Crystal; Symmetry; System; Functional; Remark; Result
SnS2 (tin disulfide); Fd-3m; H in an interstitial position (H_i); an ML model of the study of a defect (r2SCAN, against HSE06's band edges); further charges may be stable; energy of formation of the defect with the Fermi energy at the gap centre, in the growth limit that favours it 0.44 eV
Cd6Pt4Se5S5; P3m1; vacant S site (Va_S), optimal growth conditions for forming the defect; ML-r2SCAN with HSE06 band edges; further charges may be stable; formation energy for EF in the middle of the band gap 1.73 eV
PrO(NO3); P-62c; N interstitial (N_i), optimal growth conditions for forming the defect; ML-r2SCAN with HSE06 band edges; further charges may be stable; formation energy for EF in the middle of the band gap 3.78 eV
BaGeTeO6; P312; Sb atom occupying a Te lattice site (Sb_Te), optimal growth conditions for forming the defect; ML-r2SCAN with HSE06 band edges; further charges may be stable; formation energy for EF in the middle of the band gap 0.96 eV
Ni15Ti4O24; Cm; Cl atom occupying an O lattice site (Cl_O), optimal growth conditions for forming the defect; ML-r2SCAN with HSE06 band edges; further charges may be stable; formation energy for EF in the middle of the band gap 1.65 eV
BiCuO2; P21/m; interstitial H, in the growth that favours it most; ML-r2SCAN+rVV10 with HSE06 band edges; further charges may be stable; formation energy for EF in the middle of the band gap 0.92 eV
CaH2P2O7 (calcium acid pyrophosphate); C2/c; Sc atom occupying a Ca lattice site (Sc_Ca), optimal growth conditions for forming the defect; ML-r2SCAN with HSE06 band edges; further charges may be stable; formation energy for EF in the middle of the band gap 1.19 eV
Sr4LaAsSe4; P42/m; As on Se's site, in the growth that favours it most; ML-r2SCAN with HSE06 band edges; further charges may be stable; formation energy for EF in the middle of the band gap 0.24 eV